Neither calculated nor measured, every value below is a machine-learned model's estimate of what the named method would find. Some random noise has been added.

The ML-estimated HSE06 value of the pair binding energy for neutral defects (energy released on pairing) for Sc_i–Y_Si in silicon-I is 2.4 eV.
If ML-estimated r2SCAN is used for one Se atom in place of a host Si atom at the SiGe(001) face beneath a layer of WIr (relaxed from COD 1523681) (remark: an idealized interface), the resulting segregation energy (best interface site versus semiconductor bulk, negative values favour pile-up) is -2.2 eV.
For the a-Y0.9Hf0.1O1.55/SiGe3(001) interface with S substituting for Si (remark: an idealized interface; a learned potential made the glass), the ML-estimated r2SCAN bulk-to-interface segregation energy is about -1.1 eV.
Property: pair binding energy for neutral defects (positive if bound); system: an As–Bi defect pair (As_Ti–Bi_O) in anatase titanium dioxide (I4_1/amd, no. 141); ML-estimated HSE06 value: about 2.9 eV.
The ML-estimated HSE06 number for the stepwise interstitial binding energy of O at an interstitial site bound to a vacancy whose nearest neighbours include one C in diamond-cubic germanium (remark: all defects neutral) is 1.7 eV.
The ML-estimated HSE06 functional places the binding energy E$_{b}$ for neutral pair from neutral constituents (positive means attraction) for Cr on Si's site next to Fe on Si's site in zinc-blende SiGe (F-43m, an ordered alloy) at about 0.65 eV.
System: the nearest-neighbour pair of an adsorbed O atom and a single F adatom in single-layer MoSe2; functional: ML-estimated HSE06; defect-pair binding energy (all species neutral, positive for attraction): 0.5 eV.
In the ML-estimated HSE06 description of a Zr-on-Hf substitution next to a Br-on-O substitution in ferroelectric orthorhombic hafnium dioxide, the binding energy of the complex (neutral defects, positive if bound) is 1.0 eV.
ML-estimated r2SCAN predicts the segregation energy (dopant energy at the best interface site minus that inside the semiconductor) for Sn on a host lattice site at the Ti/Si(001) interface (remark: an idealized interface) to be -0.3 eV.
Density functional theory with ML-estimated r2SCAN puts the segregation energy (negative when the best interface site is more stable than a site inside the semiconductor) for one Mg atom in place of a host Si atom where YAu (relaxed from COD 1510318) meets Si(110) (remark: an idealized interface) at -3.3 eV.
Property: pairing energy (neutral defects, energy released on pairing); system: a lanthanum–lithium defect pair (La_{Ge}–Li_{Ge}) in diamond-cubic Ge (Fd-3m); ML-estimated HSE06 value: about 2.67 eV.
